Estimates from a network trained on simulations for materials that may not exist (not simulated directly):

At the ML-DFT-r2SCAN level, a (132) slab of Ni4WRu5 intermetallic in P4/m shows a workfunction of 5.0 eV.

At the ML-DFT-r2SCAN level, amorphous Zr0.55Si0.33Nb0.12O2.06 (remark: a learned potential made the glass) shows an εs of 14.